Estimates, from a fitted model

Columns: ML-estimated elastic constant C11 [gigapascals]; ML-estimated thermal conductivity k [W/(m K)]
Ir4F3 [I4/mmm, no. 139]: 266 23.5
Cu2SiO4 [R-3, no. 148]: 240 4.96
Fe0.45Mn0.55: 166 14.3
germanium carbide (GeC): 399 536
SnZn: 79 64
Ge0.95As0.05: 113 9.0
Cd0.78Zn0.22O: 216 4.58
Hf0.99Sn0.01S2: 146 7.3
CuMnCr2O6: 250 4.08
strontium bromate (Sr(BrO3)2): 56 1.63
K0.4Cs0.6RbCl2: 36.1 0.93
CoMg3Sb2O9: 269 5.4
Ca2B3F13: 71 2.98
Sr2TeS: 85 4.21
Ca3I2Br3F13: 36.5 0.85
Mn4EuSb12 [Im-3, no. 204]: 105 1.81